ZnMgAl4 (Pmma) / ML-r²SCAN / longitudinal wave velocity: 6.06 km s⁻¹
RbAgPb2Cl6 (R3) / ML-r²SCAN+rVV10 / m_h* (ab plane): 1.35 m_e
La6RuRh2Au (R3) / ML-r²SCAN / stiffness coefficient c13: 32 GPa
SrCd3O4 (Cmmm) / ML-HSE06 / V/N: 14.1 Å^3/atom
Ta3SBr6Cl (P3m1) / ML-r²SCAN+rVV10 / m_h* (ab plane): 8.3 m_e
Ti3Pt4Cu (Pmma) / ML-r²SCAN / density of states at the Fermi level: 0.557 per eV per atom
Ba(OH)2·3H2O (Pnma) / ML-r²SCAN+rVV10 / zero-point vibrational energy (ZPVE): 200 meV atom⁻¹
Li2PbP2O7 (P-1) / ML-r²SCAN shifted to the HSE06 gap / birefringence in the long-wavelength limit: 0.0237
Ga5Te4S4 (Pmm2) / ML-r²SCAN / ρ_calc: 4.52 g/cc
Pb2HfTiS6 (R3m) / ML-HSE06, of the electrons alone, at long wavelengths / index of refraction (n): 3.08
C6F14Mn2N2O10P2 (P21/c) / ML-r²SCAN+rVV10 shifted to the HSE06 gap / birefringence in the long-wavelength limit: 0.171
Mn2Fe4Co5Sn4Ru (I4/mmm) / ML-r²SCAN / E-modulus: 194 GPa